Machine-learning estimates, not calculations

When Ca3SiO(001) [Pnma] on top of K2PdCl6(110) [Fm-3m] is calculated with ML-estimated r²SCAN+rVV10, the work of separation (WoS) is 2.04 J/m2.
When Sn(110) [I4_1/amd] on top of SiTe2(10-10) [P-3m1] is calculated with ML-estimated r²SCAN+rVV10, the work of separation (WoS) is 0.64 J/m2.
We ran ML-estimated r²SCAN+rVV10 on Cu3Sn(001) [Pmmn] on top of TiRu(110) [Pm-3m] and found that its work of separation (WoS) is 3.15 J/m2.
When La2O2Se(01-11) [P-3m1] on top of Na2S(111) [Fm-3m] is calculated with ML-estimated r²SCAN+rVV10, the work of separation (WoS) is 0.36 J/m2.
We ran ML-estimated r²SCAN+rVV10 on R-3m CdCl2(0001) on R3m Ga3PO7(11-20) and found that its work of separation (WoS) is 0.35 J/m2.
We ran ML-estimated r²SCAN+rVV10 on HoRh(111) [Pm-3m] on top of AlAs(110) [F-43m] (remark: this method failed a lab check: work of separation) and found that its work of separation (WoS) is 2.36 J/m2.
When LuPO4(100) [I4_1/amd] on top of AlSb(110) [F-43m] is calculated with ML-estimated r²SCAN+rVV10, the work of separation (WoS) is 1 J/m2.
We ran ML-estimated r²SCAN+rVV10 on RbTmO2(0001) [R-3m] on top of Sr3Sn2O7(100) [Cmcm] and found that its work of separation (WoS) is 0.39 J/m2.
We ran ML-estimated r²SCAN+rVV10 on Pm-3m Pd3Sn(100) on Pm-3m Sc3InN(100) and found that its work of separation (WoS) is 3.66 J/m2.
We ran ML-estimated r²SCAN+rVV10 on ScSe(100) [Fm-3m] on top of V2AlC(0001) [P6_3/mmc] and found that its work of separation (WoS) is 2.47 J/m2.
When V5Si3(110) [I4/mcm] on top of LaRh2(110) [Fd-3m] is calculated with ML-estimated r²SCAN+rVV10, the work of separation (WoS) is 4.18 J/m2.
We ran ML-estimated r²SCAN+rVV10 on TaP(101) [I4_1md] on top of Bi(0001) [R-3m] and found that its work of separation (WoS) is 1 J/m2.
When P63/mmc Pt2B(0001) on I4/mmm Ba2ZrO4(001) is calculated with ML-estimated r²SCAN+rVV10 (remark: this method failed a lab check: work of separation), the work of separation (WoS) is 1 J/m2.
We ran ML-estimated r²SCAN+rVV10 on Cmcm SnSe(010) on I4/mmm Ba2SnO4(001) and found that its work of separation (WoS) is 0.67 J/m2.
When a film of Ir(111) on LaGaO3(010) (orthorhombic perovskite type) is calculated with ML-estimated r²SCAN+rVV10 (remark: this method failed a lab check: a work of adhesion's change between two substrates), the interfacial cleavage energy is 2.21 J/m2.
We ran ML-estimated r²SCAN+rVV10 on Nb5B6(010) [Cmmm] on top of Ag2SiS3(001) [P2_1/c] (remark: this method failed a lab check: work of separation) and found that its work of separation (WoS) is 2.12 J/m2.
When TmAu(110) [Pm-3m] on top of Pd2Ge(10-10) [P-62m] is calculated with ML-estimated r²SCAN+rVV10, the work of separation (WoS) is 3.02 J/m2.
When Au(100) [Fm-3m] on top of ZrSiSe(001) [P4/nmm] is calculated with ML-estimated r²SCAN+rVV10, the work of separation (WoS) is 0.76 J/m2.
We ran ML-estimated r²SCAN+rVV10 on a film of Be(0001) on LaScO3(001) (orthorhombic perovskite type) (remark: this method failed a lab check: a work of adhesion's change between two substrates) and found that its interfacial cleavage energy is 1.33 J/m2.
When a film of Nb(110) on HfGeO4(112) (scheelite type) is calculated with ML-estimated r²SCAN+rVV10 (remark: this method failed a lab check: a work of adhesion's change between two substrates), the interfacial cleavage energy is 3.09 J/m2.
We ran ML-estimated r²SCAN+rVV10 on Pmmn Cu3Al(001) on Cmcm Ca3VN3(001) (remark: this method failed a lab check: work of separation) and found that its work of separation (WoS) is 1.98 J/m2.
When Fd-3m YRh2(110) on P63/mmc Ru(0001) is calculated with ML-estimated r²SCAN+rVV10, the work of separation (WoS) is 3.91 J/m2.
We ran ML-estimated r²SCAN+rVV10 on SrMg2N2(10-11) [P-3m1] on top of SrMg2As2(10-11) [P-3m1] and found that its work of separation (WoS) is 0.93 J/m2.
When TaS2(0001) [P6_3/mmc] on top of Cu2ZnGeTe4(100) [I-4] is calculated with ML-estimated r²SCAN+rVV10 (remark: this method failed a lab check: work of separation), the work of separation (WoS) is 0.2 J/m2.
We ran ML-estimated r²SCAN+rVV10 on Rh(110) [Fm-3m] on top of CuBr(110) [F-43m] (remark: this method failed a lab check: work of separation) and found that its work of separation (WoS) is 1.9 J/m2.
We ran ML-estimated r²SCAN+rVV10 on a film of Mo(110) on SrMoO3(110) (cubic perovskite type) (remark: this method has passed no lab check, and failed one on pairs that react) and found that its interfacial cleavage energy is 2.9 J/m2.
We ran ML-estimated r²SCAN+rVV10 on Ag(111) [Fm-3m] on top of PbS(111) [Fm-3m] (remark: this method failed a lab check: work of separation) and found that its work of separation (WoS) is 0.58 J/m2.
We ran ML-estimated r²SCAN+rVV10 on RbTbS2(10-14) [R-3m] on top of RbHoS2(10-14) [R-3m] and found that its work of separation (WoS) is 0.97 J/m2.
When I4/mmm In(001) on R-3m NaInSe2(11-20) is calculated with ML-estimated r²SCAN+rVV10 (remark: this method failed a lab check: work of separation), the work of separation (WoS) is 0.66 J/m2.
When HfH2(112) [I4/mmm] on top of Zr3GeO8(001) [I-42m] is calculated with ML-estimated r²SCAN+rVV10 (remark: this method failed a lab check: work of separation), the work of separation (WoS) is 2.21 J/m2.
We ran ML-estimated r²SCAN+rVV10 on Fe(110) [Im-3m] on top of BeTe(100) [F-43m] (remark: this method failed a lab check: work of separation) and found that its work of separation (WoS) is 1.71 J/m2.
When a film of Pb(111) on PbF2(110) (fluorite type) is calculated with ML-estimated r²SCAN+rVV10 (remark: this method failed a lab check: a work of adhesion's change between two substrates), the interfacial cleavage energy is 0.34 J/m2.